Estimated by a model fitted to DFT

crystal, symmetry, system, functional, remark, result
tetragonal SrTiO3, -, complex of substitutional lutetium on the strontium sublattice and sodium in place of one titanium atom, surrogate HSE06, -, pair binding energy for a Fermi level at the host's own trapped hole's level 0.17 eV
silicon, -, complex of gold substituting for silicon and a copper interstitial, surrogate HSE06, -, binding energy (positive if they attract) (Au_Si(-1) + Cu_i(+1) → Au_Si–Cu_i(0)) 0.87 eV
monoclinic ZrO2, -, Ba_Zr-F_i pair, ML-HSE06, -, energy gain upon Ba_Zr(0) + F_i(0) → Ba_Zr–F_i(0) 1.53 eV
monoclinic HfO2, -, F_i-Fe_i pair, ML-HSE06, -, binding energy for E_F pinned at the conduction band's bottom 0.09 eV
orthorhombic Si2N2O, -, substitutional I on the O site and the C_O substitutional defect on neighbouring sites, ML-estimated HSE06, -, binding energy (positive if they attract) (C_O(+1) + I_O(+1) → C_O–I_O(+2)) 0.36 eV
"Hf0.5Zr0.5O2 in hafnia's polar orthorhombic form, with Hf and Zr in alternate (001) planes", -, 1NN complex of one Ga atom in place of a host Hf atom with Mn substituting for Zr, ML-estimated HSE06, -, "complex binding energy, Ga_Hf(-1) + Mn_Zr(+1) → Ga_Hf–Mn_Zr(0) 0.44 eV"
cubic Y2O3, -, substitutional Al on the Y sublattice next to a W_Y substitution, ML-predicted HSE06, -, stabilization energy of the pair in Al_Y(0) + W_Y(0) → Al_Y–W_Y(0) 0.39 eV
zinc-blende GaAs, F-43m, Hf_Ga-Li_Ga pair, ML-estimated HSE06, -, energy released by the reaction Hf_Ga(+1) + Li_Ga(-1) → Hf_Ga–Li_Ga(0) 0.43 eV
β-Ga2O3, -, complex of copper on the gallium site and indium on the gallium site, ML-estimated HSE06, shallow levels aren't counted, transition level below conduction band (0/-1) 2.44 eV
SiC, -, "diffusing As interstitials, q = 0, 3C", ML-estimated HSE06, -, energy barrier for diffusion (excluding formation) 1.63 eV
rock-salt TaC, -, As_Ta with a neighbouring V_Ta, surrogate r2SCAN, -, migration energy 4.5 eV
wurtzite AlN, -, Mg_Al-Sc_Al pair, ML-HSE06, shallow levels aren't counted, CBM-referenced depth of ε(0/-1) 4.88 eV
zinc-blende InP, -, complex of germanium on the indium site and a S_P substitution, ML-estimated HSE06, -, defect-pair binding energy for Ge_In(+1) + S_P(+1) + 2 e⁻ → Ge_In–S_P(0) -0.26 eV
rutile SnO2, -, substitutional C on the O sublattice next to Ga substituting for Sn, ML-predicted HSE06, -, binding energy in the neutral charge state 3.69 eV
alpha-Al2O3, R-3c, Ca_Al-O_i complex, ML-HSE06, shallow levels aren't counted, (+1/0) level measured from the valence band maximum 0.91 eV
zinc-blende GaSb, -, "interstitially diffusing Mo, q = +3", estimated HSE06, -, kinetic barrier to long-range diffusion 1.56 eV
CdTe, -, "Zr_Cd with a neighbouring V_Cd in charge state 0, zinc-blende", estimated r2SCAN, -, long-range migration barrier 1.33 eV
α-quartz SiO2, P3221, Ag at a site normally held by Si as a nearest neighbour of an extra H atom between lattice sites, ML-HSE06, -, neutral complex dissociation energy 6.39 eV
cuprite Cu2O, -, nearest-neighbour configuration of the Fe-on-Cu substitution and In occupying one Cu site, ML-predicted HSE06, -, binding energy at E_F = the conduction band's bottom 0.08 eV
wurtzite ZnO, P63mc, substitutional Ta on the Zn sublattice beside C replacing an O atom, ML-estimated HSE06, -, binding energy (positive if they attract) (C_O(-1) + Ta_Zn(+2) → C_O–Ta_Zn(+1)) 2.12 eV
bixbyite In2O3, -, Mo on In's site next to P on O's site, ML-predicted HSE06, -, binding energy (positive if they attract) (Fermi level at mid-gap) -0.39 eV
rutile GeO2, -, F on O's site next to Y on Ge's site, ML-HSE06, -, neutral binding energy 4.07 eV
InGaZnO4, P2/m, "Hf_Zn-V_O complex, an ordered alloy", estimated HSE06, -, binding energy at E_F = the valence band's top -1.24 eV
zinc-blende GaP, -, Te(P) diffusing via V(P) [-2], ML-predicted r2SCAN, -, long-range migration barrier 3.36 eV
garnet Y3Al5O12, -, "interstitial Pd atoms, q = +1", surrogate r2SCAN, -, diffusion barrier 0.55 eV
fluorite CeO2, -, In atom occupying a Ce site next to substitutional Si on the Ce sublattice, ML-HSE06, shallow levels aren't counted, transition level for +1/0 relative to the VBM 0.81 eV
BN, -, "Ru_int [0], zinc-blende", estimated r2SCAN, -, migration barrier 1.87 eV
CuAu-type InGaAs2, -, "nearest-neighbour pair of Cr at an interstitial site and the Sc_In substitutional defect, an ordered alloy", ML-estimated HSE06, -, binding energy of the neutral pair 0.19 eV
2H-WSe2, P63/mmc, Ca on W's site next to Ta on W's site, ML-estimated HSE06, -, complex binding energy for total charge -3 -0.89 eV
rutile TiO2, P42/mnm, Cl_O-H_i complex, ML-predicted HSE06, shallow levels aren't counted, ε(+4/+2) referenced to the valence band edge 0.42 eV
zinc-blende SiGe, -, "Re_Si substitution paired with an iron atom at an interstitial site, an ordered alloy", ML-predicted HSE06, shallow levels aren't counted, distance of the +2/+1 level below the conduction band 0.97 eV
germanium, -, complex of a Pt atom occupying a Ge site and a Zn_Ge substitution, surrogate HSE06, shallow levels aren't counted, position of the 0/-1 level above the VBM 0.15 eV